Calculated results with some random noise added

HfO2 (hafnium oxide) (Pca2_1), Ca_i diffusion, polar orthorhombic, +2 charge state | approximate r²SCAN (remark: r2SCAN's barrier changed by +0.47 eV from the smaller supercell to the larger, so it may not be converged in the cell's size) | barrier to migration in the [0 0 1] direction 2.18 eV
cubic yttrium oxide, Y vacancy (VY) | approximate HSE06 (remark: the host may rearrange around v_Y(+2); the host may rearrange around v_Y(+1); a lower state of v_Y(+2) may be missing) | E(2+/+) - E_VBM 0.72 eV
3C-silicon carbide (F-43m), vacancy-N pair (VC–NC) | approximate HSE06 | Eb for neutral defects (> 0 is attractive) 0.02 eV
AlN (aluminum nitride), Zr_i diffusion, +4 charge state | approximate HSE06 (remark: In r2SCAN a form with the displaced host atom further from the guest, or the host further rearranged, lies up to 0.6 eV below the lowest compact form) | barrier to migration along the (0 0 1) plane 1.85 eV
GaN (gallium nitride), Sc-Li pair (ScGa–LiGa) | approximate HSE06 | Eb for EF at the VBM (> 0 is attractive) 0.21 eV
beta-gallium oxide, N-N pair (NO–NO) | approximate HSE06 | Eb for N_O (q = 0) + N_O (q = 0) ⇌ (N_O–N_O) (q = 0) (> 0 is attractive) 2.24 eV
rutile titanium dioxide, vacancy-Mg pair (VO–MgTi) | approximate HSE06 (remark: sensitive to the host's soft mode) | Eb for EF at midgap (> 0 is attractive) 0.11 eV